Se0.64Si0.23As0.13 glass
functional: ML-r2SCAN+rVV10
remark: a learned potential made the glass
Young's modulus: 12.6 GPa

Cs2Rb4Na2LiB3P6 (C2/m)
functional: ML-r2SCAN+rVV10
formation energy: -0.55 eV per atom

amorphous Si83Sc11Ta6 oxynitride with 18% N
functional: an ML model of a learned potential
density: 2.86 g/cm³

zinc manganese oxide Zn2MnO4 (I41/acd), migration of the O vacancy, ion charge: -2, path: the easiest
functional: ML-HSE06 on a learned potential's paths
migration barrier: 0.99 eV

intermetallic Sc6Al9Ni2Pt (C2/m)
functional: ML-r2SCAN
estimated band gap: 0.00 eV

Ni6NbMo2SbO17 (R3)
functional: ML-r2SCAN+U+rVV10
electron effective mass: 5.4 electron masses

cadmium metatantalate (Pmn21), W substituting for Ta
functional: ML-HSE06
remark: further charges may be stable
transition level above valence band (+1/0): 3.48 eV

film of MoP (10-11) (P-6m2) on GaN (110) (F-43m)
functional: ML-r2SCAN+rVV10
remark: this method failed a lab check
work of separation: 2.35 J/m²

ScPd3S4 (Pm-3n)
functional: ML-r2SCAN
bulk modulus: 117 GPa

monolayer ZrNCl on Cd(0001)
functional: ML-r2SCAN+rVV10
unrelaxed work of separation: 0.36 J/m²

amorphous B40Si38Zr13Ge9 oxide
functional: ML-r2SCAN+rVV10
remark: a learned potential made the glass
Young's modulus: 47.5 GPa

junction between GaAs1−xSbx (x = 0.5625) and GaAs1−xPx (x = 0.1875), coherently strained to (110)-oriented InP
functional: ML-HSE06 + SOC
remark: this method failed a lab check
hole barrier from the first layer into the second: 0.36 eV